Machine-learning estimates for materials that may not exist.

[ML-HSE06 hybrid DFT] (010) C6H6BrNO2 surface (space group P21/c), from the bulk band edges: ionization energy = 6.22 eV
[ML-r²SCAN+U+rVV10] (001) LiU3O8 surface (space group Amm2): ionization energy = 4.89 eV
[ML-r2SCAN meta-GGA] LiIO4 (lithium periodate) (space group P21/c): bulk modulus = 33.8 GPa
[ML-r²SCAN with HSE06 band edges] InPO4 (indium phosphate) (space group Cmcm), Mg_{In} (remark: further charges may be stable): transition level above valence band (0/-1) = 1.44 eV
[ML-r2SCAN meta-GGA] Co3NiIn8 (space group Pm-3m), Co and Ni on each other's sites, charge: 0: energy to exchange two nearby atoms = 0.10 eV
[ML-r2SCAN meta-GGA] AmPS4 (space group I41/acd) (remark: without LO-TO splitting): highest zone-center phonon = 580 cm⁻¹
[ML-r2SCAN meta-GGA] Ru3Ta deposited on amorphous ZrO2, with 4.5 O/nm² at the interface (remark: a learned potential made the glass): unrelaxed work of separation = 3.06 J/m²
[ML-r2SCAN meta-GGA] CsZnF4 (space group P4/mmm): plasma frequency = 2.03 eV